# Estimates from a network trained on simulations for materials that may not exist

We ran ML-r2SCAN+U on Mn3Al2Ge3O12 [Ia-3d] and found that its average electron effective mass is 0.4 m₀.

When a (010) slab of Li2AlAgMo22W2 [Cmmm] is calculated with ML-DFT-r2SCAN, the workfunction is 3.5 eV.

We ran ML-DFT-PBEsol on MgTi3 [Pm-3m] and found that its shear modulus μ is 37 GPa.

We ran ML-DFT-r2SCAN on LiCu2Y3S6 [P31m] and found that its shear modulus μ is 32 GPa.

We ran ML-DFT-r2SCAN on largely disordered LuV on amorphous Al2O3 with 7 O/nm² between them (remark: a learned potential made the glass; this method failed a lab check) and found that its effective workfunction Φ_eff is 3.1 eV.

When a-(MgO)0.913(Al2O3)0.087 is calculated with ML-DFT-HSE06 (remark: a learned potential made the glass), the estimated electronic band gap taking tail states into account is 4.4 eV.

We ran ML-r2SCAN+rVV10 on In5P3S3 [Pmm2] and found that its isotopically pure average lattice thermal conductivity at 300 K (r2SCAN, BTE) is 6 W/m-K.

We ran ML-DFT-r2SCAN on Ta2PtC [R-3m] and found that its plasma energy is 5.5 eV.